Learned estimates of DFT results for real and hypothetical materials.

crystal; space group; system; theory; remark; result
CsNa2Eu2Al2H15; P21/m; -; ML-r²SCAN; -; energy of formation -0.34 eV per atom
SiZrBON glass (20.1 at.% Si, 12.1 at.% Zr, 9.6 at.% B, 16.9 at.% O and 41.3 at.% N); -; -; ML-r2SCAN+rVV10; a learned potential made the glass; density 3.67 g/cm³
BeAgSb; P1; -; ML-r²SCAN; -; static permittivity 21.9
bilayer KReO2F4; -; -; ML-r2SCAN+rVV10; this method failed a lab check; work of separation 0.291 J/m²
Sn3Zn3Cu6Se4S8; Cm, no. 8; Al_Zn defect, growth conditions most conducive to defect formation; ML-r2SCAN with HSE06 band edges; further charges may be stable; formation energy with Fermi level in mid gap 0.48 eV
MgMnCdHgSe4; Cm; Li on Hg's site, in the growth that favours it most; ML-r2SCAN+rVV10 with HSE06 band edges; further charges may be stable; formation energy with Fermi level in mid gap 0.28 eV
SnMoMgC3; Cc, no. 9; -; ML-HSE06; -; energy of formation 0.22 eV per atom
amorphous Ge24Sb11Se27Te38; -; -; ML-r2SCAN+rVV10; a learned potential made the glass; Young's modulus 19.6 GPa
Ca4Si2Ge3; Cmcm, no. 63; -; ML-r2SCAN+rVV10; -; bulk modulus 55 GPa
MnGa7Cu8O16 (120); C2/m, no. 12; -; ML-r²SCAN; -; ionization potential 4.55 eV
SrTi0.25Ge0.75O3/K0.5Na0.5NbO3 heterostructure (substrate: K0.5Na0.5NbO3(001)); -; -; an ML model of a dielectric-dependent hybrid + spin-orbit coupling; this method failed a lab check; electron barrier from the first layer into the second -1.07 eV
Lu2BP3C3N12; P21/c; neutral N vacancy, N-rich; ML-r²SCAN; -; defect formation energy 2.58 eV
amorphous Co47B47Si6; -; -; ML-r²SCAN; "a learned potential made the glass; the modulus is about 15% above a fully relaxed glass's"; Young's modulus 225 GPa
Zr2TiAs2; P4/mbm, no. 127; -; ML-r²SCAN; -; estimated band gap 0.00 eV
film of rhombohedral MgPSe3(0001) on rhombohedral Ga2O3(01-12); -; -; ML-r2SCAN+rVV10 with HSE06 band edges; -; valence offset (film less substrate) 1.10 eV
I4/mmm Ba4Sb2O(101) on R-3m AgScO2(0001); -; -; ML-r2SCAN+rVV10 with HSE06 band edges; -; valence offset (film less substrate) 2.20 eV